Neural-network predictions for materials that may not exist

Pb0.5Sr0.5HfO3/Pb0.5Ca0.5SnO3, (001) orientation, at the in-plane lattice constant of Ba0.5Sr0.5TiO3 | an ML model of a dielectric-dependent hybrid with spin–orbit coupling (remark: this method failed a lab check) | conduction band discontinuity ΔEc (positive if higher in Ca0.5Pb0.5SnO3) -0.6 eV
β-Al0.25In0.5Ga1.25O3/β-AlGaO3, (−201) orientation, at the in-plane lattice constant of β-Al0.5In0.5GaO3 | an ML model of a dielectric-dependent hybrid with spin–orbit coupling (remark: this method failed a lab check) | conduction band discontinuity ΔEc (positive if higher in β-AlGaO3) 0.7 eV
Ba0.5Pb0.5TiO3/BaTiO3 on BiScO3(001) | an ML model of a dielectric-dependent hybrid with spin–orbit coupling (remark: this method failed a lab check) | conduction band discontinuity ΔEc (positive if higher in BaTiO3) 0.0 eV
PbHf0.75Zr0.25O3/KNbO3, (001) orientation, at the in-plane lattice constant of La0.5Y0.5Al0.25Sc0.75O3 | an ML model of a dielectric-dependent hybrid with spin–orbit coupling (remark: this method failed a lab check) | conduction band discontinuity ΔEc (positive if higher in KNbO3) -1.0 eV